ML estimates for possibly hypothetical materials:

crystal & space group & system & theory & remark & charge-state transition level (0/+1) referenced to the VBM [eV] \\
\hline
Li$_{3}$Al$_{4}$AsS$_{6}$ & R3, #146 & aluminum-on-arsenic antisite defect (AlAs) & ML-r2SCAN with HSE06 band edges & further charges may be stable & 1.71 \\
LiBaAs & P$\bar{6}$m2, #187 & substitutional magnesium on the lithium site (MgLi) & ML-HSE06 hybrid DFT & further charges may be stable & 1.06 \\
MnTiN$_{2}$ & I$\bar{4}$2d, #122 & substitutional carbon on the nitrogen site (CN) & ML-r2SCAN+rVV10 with HSE06 band edges & further charges may be stable & 0.50 \\
Na$_{3}$Th$_{2}$NpN$_{6}$ & C2/m, #12 & substitutional niobium on the thorium site (NbTh) & ML-HSE06 hybrid DFT & further charges may be stable & 1.48 \\
Ga$_{2}$O$_{3}$ (gallia) & C2/m, #12 & substitutional tellurium on the oxygen site (TeO) & ML-r2SCAN with HSE06 band edges & further charges may be stable & 1.99 \\
TmPSe$_{3}$Te & P$\bar{1}$, #2 & substitutional antimony on the tellurium site (SbTe) & ML-HSE06 hybrid DFT & further charges may be stable; 4f levels left out & 0.64 \\
Cu$_{2}$InAlS$_{4}$ & I$\bar{4}$2m, #121 & substitutional magnesium on the copper site (MgCu) & ML-HSE06 hybrid DFT & further charges may be stable & 1.70 \\
CuScSnSe$_{3}$ & P2$_{1}$, #4 & substitutional arsenic on the selenium site (AsSe) & ML-HSE06 hybrid DFT & further charges may be stable & 0.01 \\
RbBS3 & P21/c & Cl on S's site & ML-r2SCAN with HSE06 band edges & further charges may be stable & 1.23 \\
DyMoO$_{4}$Cl & C2/m, #12 & interstitial hydrogen (H$_{\mathrm{i}}$) & ML-r2SCAN with HSE06 band edges & further charges may be stable; 4f levels left out & 2.58 \\
Cu$_{2}$CdSiSeS$_{3}$ & Cm, #8 & substitutional zinc on the copper site (ZnCu) & ML-r2SCAN with HSE06 band edges & further charges may be stable & 2.05 \\
CaMnSiS$_{4}$ & I222, #23 & silicon-on-manganese antisite defect (SiMn) & ML-r2SCAN with HSE06 band edges & further charges may be stable & 1.59 \\
MgV$_{2}$O$_{6}$ (magnesium metavanadate) & C2/m, #12 & vanadium self-interstitial & ML-DD-RSH-CAM & further charges may be stable & 3.22 \\
Zn2SiO4 & I-42d & Al on Zn's site & ML-r2SCAN with HSE06 band edges & further charges may be stable & 4.74 \\
MgAl2SiO6 & Pnma & Al vacancy & ML-DD-RSH-CAM & further charges may be stable & 2.25 \\
CaSn$_{3}$Te$_{4}$ & I4$_{1}$32, #214 & calcium self-interstitial (Ca$_{\mathrm{i}}$) & ML-HSE06 hybrid DFT & further charges may be stable & 0.80 \\
C8H21NO4S & C2/c & O vacancy & ML-r2SCAN with HSE06 band edges & further charges may be stable & 1.85 \\
NiTiO$_{3}$ (nickel titanium oxide) & R$\bar{3}$, #148 & substitutional promethium on the nickel site (PmNi) & ML-HSE06 hybrid DFT & further charges may be stable; 4f levels left out & 3.70 \\
AgCuHgSiTe$_{4}$ & I$\bar{4}$, #82 & interstitial hydrogen (H$_{\mathrm{i}}$) & ML-r2SCAN with HSE06 band edges & further charges may be stable & 0.57 \\
FeP4 & P21/c & O on P's site & ML-DD-RSH-CAM & further charges may be stable & 1.08 \\
Mg$_{5}$CaO$_{6}$ & C2/m, #12 & substitutional nitrogen on the oxygen site (NO) & ML-HSE06 hybrid DFT & further charges may be stable & 1.13 \\
Ag$_{2}$Mn$_{4}$O$_{9}$ & C2/m, #12 & silver self-interstitial (Ag$_{\mathrm{i}}$) & ML-r2SCAN with HSE06 band edges & further charges may be stable & 1.78 \\
PdTeO$_{4}$ & P$\bar{1}$, #2 & interstitial hydrogen (H$_{\mathrm{i}}$) & ML-DD-RSH-CAM & further charges may be stable & 2.13 \\
Ag$_{2}$MnSnS$_{4}$ & Pmn2$_{1}$, #31 & substitutional nickel on the manganese site (NiMn) & ML-HSE06 hybrid DFT & further charges may be stable & 0.11 \\